Crystal & Theory & Remark & Result \\
\hline
SnS monolayer in contact with Rh(111) & ML-r2SCAN+rVV10 with HSE06 band edges & this method failed a lab check & electron barrier 0.78 eV \\
MoSi₂N₄ monolayer in contact with RuO₂(110) & ML-r2SCAN+rVV10 & - & unrelaxed work of separation 0.39 J/m² \\